a Si channel with an a-BO1.29N0.14 dielectric was studied in ML-r2SCAN with hybrid band edges (remark: a learned potential made the glass; this method failed a lab check), where its conduction band discontinuity ΔE_c (positive if higher in B1O1.29N0.14) equals 3.58 eV.
a monolayer WSe2 channel with an a-B0.7Y0.3O1.5 dielectric was studied in ML-r2SCAN with hybrid band edges (remark: a learned potential made the glass; this method failed a lab check), where its conduction band discontinuity ΔE_c (positive if higher in B0.7Y0.3O1.5) equals 2.37 eV.
amorphous Lu1O1.29N0.14 on Si3Ge was studied in ML-r2SCAN with hybrid band edges (remark: a learned potential made the glass; this method failed a lab check), where its conduction band discontinuity ΔE_c (positive if higher in Lu1O1.29N0.14) equals 1.79 eV.
a 4H-SiC channel with an a-Ti0.9Er0.1N1.3 dielectric was studied in ML-r2SCAN with hybrid band edges (remark: a learned potential made the glass; this method failed a lab check; 4f levels left out), where its conduction band discontinuity ΔE_c (positive if higher in Ti0.9Er0.1N1.3) equals -0.82 eV.
a GaN channel with an a-AlO0.91N0.39 dielectric was studied in ML-r2SCAN with hybrid band edges (remark: a learned potential made the glass; this method failed a lab check), where its conduction band discontinuity ΔE_c (positive if higher in Al1O0.91N0.39) equals 1.99 eV.
amorphous Ta0.8Y0.2O2.3 on monolayer WS2 was studied in ML-r2SCAN with hybrid band edges (remark: a learned potential made the glass; this method failed a lab check), where its conduction band discontinuity ΔE_c (positive if higher in Ta0.8Y0.2O2.3) equals 0.99 eV.
amorphous Ti0.9Lu0.1O1.95 on GaN was studied in ML-r2SCAN with hybrid band edges (remark: a learned potential made the glass; this method failed a lab check), where its conduction band discontinuity ΔE_c (positive if higher in Ti0.9Lu0.1O1.95) equals 0.64 eV.
Within ML-r2SCAN with hybrid band edges, a monolayer WSe2 channel with an a-Y0.9Ti0.1O1.55 dielectric (remark: a learned potential made the glass; this method failed a lab check) is found to have a conduction band discontinuity ΔE_c (positive if higher in Y0.9Ti0.1O1.55) of 2.66 eV.